Formula, Theory, Interface energy per unit area [J m-2]
Zr2Cu/6H-SiC(0001) stack, ML-r²SCAN, 0.85
ZrH/β-Ga2O3(001) stack, ML-r²SCAN, -3.73
PdSn/ZnS(001) stack, ML-r²SCAN, 1.12
FePt/β-Ga2O3(-201) stack, ML-r²SCAN, 2.13
ZrAg/ZnSe(110) stack, ML-r²SCAN, -0.40
AuIn2/BeTe(110) stack, ML-r²SCAN, 0.64
Er5Ga3/GaAs(100) stack, ML-r²SCAN, -1.28
Ag3Sn/6H-SiC(000-1) stack, ML-r²SCAN, 1.79
NiAs on F-terminated diamond(111), ML-r²SCAN, -4.40
Ta5B6/InAlAs2(001) stack, ML-r²SCAN, 1.75
Pd3Pb/diamond(110) stack, ML-r²SCAN, 4.62
VPt2/InAlP2(001) stack, ML-r²SCAN, 0.54
Nb4N5 on GaSb(110), ML-r²SCAN, 1.53
ZrNi2Ga/c-BN(001) stack, ML-r²SCAN, 3.67
LaZn4/3C-SiC(100) stack, ML-r²SCAN, 1.81
La2Sn5 on AlN(0001), ML-r²SCAN, 1.37
HfAl3/BeTe(001) stack, ML-r²SCAN, 1.00
Ni3Sn4/SiGe(110) stack, ML-r²SCAN, 0.75
Cu2As on Cd2SeTe(001), ML-r²SCAN, 0.43
Ta2AlC/diamond(100) stack, ML-r²SCAN, 3.19
"CuZn on Si(111), with segregated S", ML-r²SCAN, 0.61
PtTe on c-BN(110), ML-r²SCAN, 3.30
RuGa/CdZnTe2(110) stack, ML-r²SCAN, 0.85
TiZn2/GaP(110) stack, ML-r²SCAN, 0.44
ZrGa2 on SiGe(110), ML-r²SCAN, 0.85
ScPd/InGaAs2(110) stack, ML-r²SCAN, -0.09
Na/BP(001) stack, ML-r²SCAN, 0.21
Sr5Ge3/GaSb(100) stack, ML-r²SCAN, -0.72
IrSn/AlN(000-1) stack, ML-r²SCAN, 2.15
Na/ZnO(0001) stack, ML-r²SCAN, -0.42
ErAs/AlN(0001) stack, ML-r²SCAN, 1.90
YZn12/AlP(110) stack, ML-r²SCAN, 0.92